A fitted model's guesses for materials that may not exist (not simulated directly).

| compound | symmetry | functional | result |
|---|---|---|---|
| C4H8N2O2S | P-1 | ML-r2SCAN+rVV10 | v$_{m}$ 2.24 km/s |
| CsGaSe$_{2}$ | C2/c | ML-r2SCAN + spin-orbit coupling | r2SCAN band gap with spin-orbit coupling 2.79 eV |
| Sr$_{6}$Ag$_{23}$ | Fm$\bar{3}$m | ML-r2SCAN meta-GGA | net magnetization 0.000 μ_B/atom |
| Hg$_{2}$Nb | P2$_{1}$/m | ML-r2SCAN meta-GGA | rms electron group velocity at E$_{F}$ 5.05 ×10⁵ m/s |
| HfZrSbAs | P$\bar{3}$m1 | ML-r2SCAN meta-GGA | smallest principal value of unscreened ħω_p 2.08 eV |
| Ba$_{2}$WO$_{5}$ | I4mm | ML-r2SCAN meta-GGA | estimated dE_g/d ln V 0.85 eV |
| TaCoIn$_{2}$ | P6/mmm | ML-r2SCAN meta-GGA | imaginary part of the dielectric constant due to interband transitions at 1.25 eV 27.6 |
| SrZnN | P4$_{2}$/mmc | ML-r2SCAN meta-GGA | characteristic Debye temperature Θ 336 K |